# Estimates from a network trained on simulations for known or invented materials (not first-principles results)

InAlAs2(001) covered by ZrIr3 / ML-r2SCAN with HSE06 band edges (remark: this method failed a lab check) / electron barrier: 0.56 eV
6H-SiC(0001) covered by Ni2Si / ML-r2SCAN with HSE06 band edges (remark: this method failed a lab check) / electron barrier: 1.28 eV
NiSb2 on AlGaN2(000-1) / ML-r2SCAN with HSE06 band edges (remark: this method failed a lab check) / electron barrier: 2.21 eV
Si(111) covered by TiPdGe / ML-r2SCAN with HSE06 band edges (remark: this method failed a lab check) / electron barrier: 0.43 eV
4H-SiC(0001) covered by PtSi / ML-r2SCAN with HSE06 band edges (remark: this method failed a lab check) / electron barrier: 1.83 eV
O-terminated diamond(110) covered by Re / ML-r2SCAN with HSE06 band edges (remark: this method failed a lab check) / electron barrier: 3.58 eV
InAlAs2(001) covered by RhAs / ML-r2SCAN with HSE06 band edges (remark: this method failed a lab check) / electron barrier: 0.67 eV
Si(100) covered by FeGe / ML-r2SCAN with HSE06 band edges (remark: this method failed a lab check) / electron barrier: 0.47 eV
Ge(100) covered by RuSb / ML-r2SCAN with HSE06 band edges (remark: this method failed a lab check) / electron barrier: 0.65 eV
AlSb(001) covered by NbSn2 / ML-r2SCAN with HSE06 band edges (remark: this method failed a lab check) / electron barrier: 1.02 eV
AuCu on c-BN(110) / ML-r2SCAN with HSE06 band edges (remark: this method failed a lab check) / electron barrier: 2.52 eV
GaN(10-10) covered by TiZn3 / ML-r2SCAN with HSE06 band edges (remark: this method failed a lab check) / electron barrier: 0.60 eV
Si(100) covered by Cr, with segregated H / ML-r2SCAN with HSE06 band edges (remark: this method failed a lab check) / electron barrier: 0.53 eV
Ti2In5 on BeTe(110) / ML-r2SCAN with HSE06 band edges (remark: this method failed a lab check) / electron barrier: 1.73 eV
AlN(0001) covered by Ni3Sb / ML-r2SCAN with HSE06 band edges (remark: this method failed a lab check) / electron barrier: 2.33 eV
ZnO(000-1) covered by LaRh2 / ML-r2SCAN with HSE06 band edges (remark: this method failed a lab check) / electron barrier: -0.06 eV
β-Ga2O3(-201) covered by NiSi / ML-r2SCAN with HSE06 band edges (remark: this method failed a lab check) / electron barrier: -0.04 eV
β-Ga2O3(-201) covered by Au5Sn / ML-r2SCAN with HSE06 band edges (remark: this method failed a lab check) / electron barrier: 0.76 eV
C49-TiSi2 on c-BN(001) / ML-r2SCAN with HSE06 band edges (remark: this method failed a lab check) / electron barrier: 3.12 eV
BeTe(001) covered by InP3 / ML-r2SCAN with HSE06 band edges (remark: this method failed a lab check) / electron barrier: 1.80 eV
CdZnTe2(110) covered by VRh3 / ML-r2SCAN with HSE06 band edges (remark: this method failed a lab check) / electron barrier: 0.56 eV
Si(110) covered by TiB2 / ML-r2SCAN with HSE06 band edges (remark: this method failed a lab check) / electron barrier: 0.46 eV
InAlAs2(110) covered by HfOs / ML-r2SCAN with HSE06 band edges (remark: this method failed a lab check) / electron barrier: 0.41 eV
AlN(000-1) covered by LaSn3 / ML-r2SCAN with HSE06 band edges (remark: this method failed a lab check) / electron barrier: 2.93 eV